# Values estimated by a neural network for known or invented materials

compound	space group	functional	absorption cross section per unit volume of a small sphere in water from 700 to 1350 nm [μm²/μm³]
tetragonal barium scandium tungsten oxide (BaSc2W18O55)	I4/mmm	ML-r²SCAN+rVV10	26.1
UCo4B4	P42/nmc	ML-r²SCAN	3.60